crystal, space group, system, functional, E_f [eV]
Li₂Sr₂Mg₂SiSe₃, "Pm, #6", "neutral selenium-site vacancy (V_Se), Se-rich", ML-r2SCAN, 4.85
Sr7Mg14ZnIn7Pt, P3m1, "neutral In vacancy, In-rich", ML-r2SCAN, 1.58
Pt₅CuSi, "P4/mmm, #123", "neutral platinum-site vacancy (V_Pt), Pt-rich", ML-r2SCAN, 1.06
Bi3GaS6, R3m, "neutral S vacancy, S-rich", ML-HSE06+D3, 1.50
Ti₅MnRu₄, "P4/mmm, #123", "neutral manganese-site vacancy (V_Mn), Mn-rich", ML-r2SCAN, 1.73
Li₃ZnBi₃Se₇, "P-4, #81", "neutral selenium-site vacancy (V_Se), Se-rich", ML-r2SCAN+rVV10, 2.02
Sc₄CuO₂, "Cmcm, #63", "neutral copper-site vacancy (V_Cu), Cu-rich", ML-r2SCAN, 1.73
Cu₂Ta₉O₆, "P-62m, #189", "neutral tantalum-site vacancy (V_Ta), Ta-rich", ML-r2SCAN, 2.09
ordered Cs₂Sn₁.₅Ge₁.₅Te₂Se₂, "Fmmm, #69", "neutral selenium-site vacancy (V_Se), Se-rich", ML-r2SCAN, 2.04
CsCuP₂S₆, "I4/mcm, #140", "neutral phosphorus-site vacancy (V_P), P-rich", ML-r2SCAN+rVV10, 2.28
Li₂PoBr₆, "P-31m, #162", "neutral polonium-site vacancy (V_Po), Po-rich", ML-r2SCAN+rVV10, 4.92
Ba₈Ti₃Ge₂PdO₂₀, "P-1, #2", "neutral oxygen-site vacancy (V_O), O-rich", ML-r2SCAN+U, 1.70
PtB₂₆N₂₇, "P1, #1", "neutral nitrogen-site vacancy (V_N), N-rich", ML-r2SCAN+rVV10, 4.38
TiAl₃, "I4/mmm, #139", "neutral titanium-site vacancy (V_Ti), Ti-rich", ML-r2SCAN, 2.68
CuInCaSe₄, "I-4, #82", "neutral selenium-site vacancy (V_Se), Se-rich", ML-r2SCAN, 0.43
Al2Te3, Cmc21, "neutral Te vacancy, Te-rich", ML-r2SCAN, 2.23
AgCuHgI4, P21/c, "neutral Cu vacancy, Cu-rich", ML-r2SCAN+rVV10, 0.32
Na3MgSc3Be3Te10, P-1, "neutral Sc vacancy, Sc-rich", ML-r2SCAN+rVV10, 5.60
NbO(AsO4), Cmc21, "neutral O vacancy, O-rich", ML-r2SCAN, 2.10
HfTcGe, "P-62m, #189", "neutral germanium-site vacancy (V_Ge), Ge-rich", ML-r2SCAN, 3.38
ordered Bi₂Mo₀.₇₅W₀.₂₅O₆, "Pca2₁, #29", "neutral oxygen-site vacancy (V_O), O-rich", ML-r2SCAN, 3.20
Ca6HfO12, R-3, "neutral Hf vacancy, Hf-rich", ML-r2SCAN, 14.67
Li₇Mg₈N₈, "F-43m, #216", "neutral nitrogen-site vacancy (V_N), N-rich", ML-r2SCAN, 0.51
LiInS₂, "I-42d, #122", "neutral sulfur-site vacancy (V_S), S-rich", ML-HSE06, 2.56